{"formula": "VNb12O12(100) slab", "sg": "Pbca", "xc": "ML-r2SCAN meta-GGA", "surface energy γ [J/m^2]": 1.7}
{"formula": "ZnCdCu4Ge2O8(010) slab", "sg": "P2/c", "xc": "ML-r2SCAN meta-GGA", "surface energy γ [J/m^2]": 0.7}
{"formula": "CaIn2O4 (calcium indate)", "sg": "Cmcm", "case": "(110) facet", "xc": "ML-r2SCAN meta-GGA", "surface energy γ [J/m^2]": 1.3}
{"formula": "BeSrTiTe4", "sg": "P21/m", "case": "(11-1) surface", "xc": "ML-r2SCAN+rVV10", "surface energy γ [J/m^2]": 0.3}
{"formula": "GaPdY2(110) slab", "sg": "Imma", "xc": "ML-r2SCAN meta-GGA", "surface energy γ [J/m^2]": 1.1}
{"formula": "KZnTiNbO6", "sg": "Pc", "case": "(012) surface", "xc": "ML-r2SCAN meta-GGA", "surface energy γ [J/m^2]": 0.8}
{"formula": "Cr2SrGeN(110) slab", "sg": "Cmcm", "xc": "ML-r2SCAN meta-GGA", "surface energy γ [J/m^2]": 1.3}
{"formula": "Al12Th", "sg": "I4/mmm", "case": "(321) surface", "xc": "ML-r2SCAN meta-GGA", "surface energy γ [J/m^2]": 1.0}
{"formula": "Si3BP5(11-20) slab", "sg": "P63/mmc", "xc": "ML-r2SCAN+rVV10", "surface energy γ [J/m^2]": 0.7}
{"formula": "SnGa3Co4(100) slab", "sg": "Im-3m", "xc": "ML-r2SCAN+rVV10", "surface energy γ [J/m^2]": 1.9}
{"formula": "Zn3NiTePd", "sg": "Cm", "case": "(11-1) surface", "xc": "ML-r2SCAN+rVV10", "surface energy γ [J/m^2]": 0.9}
{"formula": "Nb9Ge2As", "sg": "P-3c1", "case": "(01-13) surface", "xc": "ML-r2SCAN meta-GGA", "surface energy γ [J/m^2]": 2.1}
{"formula": "Zn2Tl3KB4O10(10-1) slab", "sg": "P-1", "xc": "ML-r2SCAN+U", "surface energy γ [J/m^2]": 0.2}
{"formula": "C13H13AgN4O3S", "sg": "P-1", "case": "(011) surface", "xc": "ML-r2SCAN+rVV10", "surface energy γ [J/m^2]": 0.2}
{"formula": "Sr2BiGaSe5", "sg": "Cmc21", "case": "(021) surface", "xc": "ML-r2SCAN+rVV10", "surface energy γ [J/m^2]": 0.6}
{"formula": "ZnNiCoFe(110) slab", "sg": "F-43m", "xc": "ML-r2SCAN meta-GGA", "surface energy γ [J/m^2]": 2.1}